ML-DFT-r2SCAN predicts that Ba2RuCuGa6 in R-3m, rhombohedral has a DOS at the Fermi level of 0.475 per eV per atom.

ML-DFT-r2SCAN gives Hf3P4 in C2/m, monoclinic a DOS at the Fermi level of 0.194 per eV per atom.

ML-DFT-r2SCAN predicts that NiAgAs3Au2 in Pmc21, orthorhombic has a DOS at the Fermi level of 0.413 per eV per atom.

ML-DFT-r2SCAN gives Ni4CoP in P1 a DOS at the Fermi level of 0.703 per eV per atom.

ML-DFT-r2SCAN predicts that GaPt9Cu2 in P4/mmm, tetragonal has a DOS at the Fermi level of 0.83 per eV per atom.

ML-DFT-r2SCAN predicts that WCoRhZn in F-43m, cubic has a DOS at the Fermi level of 0.203 per eV per atom.

ML-DFT-r2SCAN predicts that VPtAu in P4/nmm, tetragonal has a DOS at the Fermi level of 0.619 per eV per atom.

ML-DFT-r2SCAN predicts that WPd3Pt4 in I4/mmm, tetragonal has a DOS at the Fermi level of 0.75 per eV per atom.